amorphous Si77K11P8Mg4 oxide by ML-r2SCAN+rVV10 (remark: a learned potential made the glass) => density ρ 2.26 g/cc
amorphous Te46Ti37Nb11Hf6 oxide by ML-r2SCAN+rVV10 (remark: a learned potential made the glass) => density ρ 5.10 g/cc
melt-quenched amorphous Si₂₂.₉K₉.₅Zr₅.₇O₆₁.₉ by ML-r2SCAN+rVV10 (remark: a learned potential made the glass) => density ρ 2.67 g/cc
amorphous Al94Zr6 oxide by ML-r2SCAN+rVV10 (remark: a learned potential made the glass) => density ρ 3.36 g/cc
amorphous Ag80Ta20 oxide by ML-r2SCAN+rVV10 (remark: a learned potential made the glass) => density ρ 8.14 g/cc
melt-quenched amorphous magnesium-phosphorus-tellurium (35 at.% Mg, 15 at.% P and 50 at.% Te) by ML-r2SCAN+rVV10 (remark: a learned potential made the glass) => density ρ 4.33 g/cc
melt-quenched amorphous Sn₁₄.₇Al₁₀.₁Si₅.₇In₅.₄O₆₄.₁ by ML-r2SCAN+rVV10 (remark: a learned potential made the glass) => density ρ 5.17 g/cc
melt-quenched amorphous Al₁₆.₄Si₁₁.₅Zr₉.₃O₅₅.₉N₆.₉ by ML-r2SCAN+rVV10 (remark: a learned potential made the glass) => density ρ 3.57 g/cc
amorphous chromium-cobalt-boron (59 at.% Cr, 27 at.% Co and 14 at.% B) by ML-r2SCAN meta-GGA (remark: a learned potential made the glass) => density ρ 7.18 g/cc
melt-quenched amorphous Si₂₃.₃Ga₁₂O₆₄.₇ by ML-r2SCAN+rVV10 (remark: a learned potential made the glass) => density ρ 2.89 g/cc
amorphous zirconium-tantalum-phosphorus (45 at.% Zr, 20 at.% Ta and 35 at.% P) by ML-r2SCAN meta-GGA (remark: a learned potential made the glass) => density ρ 7.88 g/cc
amorphous N89Sr11 oxynitride with 47% N by ML-r2SCAN+rVV10 (remark: a learned potential made the glass) => density ρ 3.31 g/cc
melt-quenched amorphous hafnium-antimony-tellurium-selenium (37 at.% Hf, 25 at.% Sb, 32 at.% Te and 6 at.% Se) by ML-r2SCAN+rVV10 (remark: a learned potential made the glass) => density ρ 8.44 g/cc
melt-quenched amorphous arsenic-tellurium-selenium-sulfur (20 at.% As, 16 at.% Te, 50 at.% Se and 14 at.% S) by ML-r2SCAN+rVV10 (remark: a learned potential made the glass) => density ρ 4.37 g/cc
melt-quenched amorphous Al₃₂.₄Zr₁₀.₈O₃₀.₁N₂₆.₇ by ML-r2SCAN+rVV10 (remark: a learned potential made the glass) => density ρ 3.86 g/cc
amorphous Si19Te61Se20 by ML-r2SCAN+rVV10 (remark: a learned potential made the glass) => density ρ 4.69 g/cc
melt-quenched amorphous IGZO (Zn:In:Ga = 55:33:12) by ML-r2SCAN+rVV10 (remark: a learned potential made the glass) => density ρ 6.05 g/cc
melt-quenched amorphous Hf₁₁.₉Si₁₁.₂Zr₁₀.₈O₆₂.₈N₃.₃ by ML-r2SCAN+rVV10 (remark: a learned potential made the glass) => density ρ 5.82 g/cc
amorphous cobalt-copper-barium (56 at.% Co, 25 at.% Cu and 19 at.% Ba) by ML-r2SCAN meta-GGA (remark: a learned potential made the glass) => density ρ 6.79 g/cc
melt-quenched amorphous germanium-tellurium-selenium (28 at.% Ge, 15 at.% Te and 57 at.% Se) by ML-r2SCAN+rVV10 (remark: a learned potential made the glass) => density ρ 4.40 g/cc
non-crystalline Si₀.₈₈Al₀.₁₂OxNy (N/(N+O) = 0.3) by ML-r2SCAN+rVV10 (remark: a learned potential made the glass) => density ρ 2.60 g/cc
amorphous Al48B41Ca11 oxynitride with 32% N by ML-r2SCAN+rVV10 (remark: a learned potential made the glass) => density ρ 2.69 g/cc
melt-quenched amorphous indium-yttrium-arsenic-selenium (33 at.% In, 27 at.% Y, 25 at.% As and 15 at.% Se) by ML-r2SCAN+rVV10 (remark: a learned potential made the glass) => density ρ 5.86 g/cc
amorphous iron-platinum-boron (57 at.% Fe, 26 at.% Pt and 17 at.% B) by ML-r2SCAN meta-GGA (remark: a learned potential made the glass) => density ρ 11.01 g/cc
amorphous Ca42Zr24In18Mo16 oxide by ML-r2SCAN+rVV10 (remark: a learned potential made the glass) => density ρ 4.83 g/cc
amorphous In5Se47Sr48 by ML-r2SCAN+rVV10 (remark: a learned potential made the glass) => density ρ 4.55 g/cc
amorphous tungsten-tantalum-boron (60 at.% W, 8 at.% Ta and 32 at.% B) by ML-r2SCAN meta-GGA (remark: a learned potential made the glass) => density ρ 16.27 g/cc
melt-quenched amorphous HfTe₉ by ML-r2SCAN+rVV10 (remark: a learned potential made the glass) => density ρ 5.92 g/cc
amorphous Si69Al22B5Zr4 oxide by ML-r2SCAN+rVV10 (remark: a learned potential made the glass) => density ρ 2.40 g/cc
melt-quenched amorphous Al₃₁.₄Ba₁₄.₃Si₁.₉O₂₆.₇N₂₅.₇ by ML-r2SCAN+rVV10 (remark: a learned potential made the glass) => density ρ 4.08 g/cc
melt-quenched amorphous K₂₉.₉Al₁₄.₇Zr₆.₁O₄₉.₂ by ML-r2SCAN+rVV10 (remark: a learned potential made the glass) => density ρ 3.06 g/cc
melt-quenched amorphous tin-arsenic-selenium-sulfur (20 at.% Sn, 27 at.% As, 7 at.% Se and 46 at.% S) by ML-r2SCAN+rVV10 (remark: a learned potential made the glass) => density ρ 4.05 g/cc